Estimated by a model fitted to DFT

Calculations on the nearest-neighbour pair of an extra Cr atom between lattice sites and Ba at a site normally held by Hf in monoclinic HfO2 [P21/c] with estimated HSE06 (remark: shallow levels aren't counted) yield a ε(0/-1) − E_V of 3.35 eV. With ML-predicted HSE06, we obtain for a single Ca atom replacing Al and Ba on the Al sublattice on neighbouring sites in α-Al2O3 (remark: shallow levels aren't counted) a transition level above valence band (+1/0) of 0.98 eV.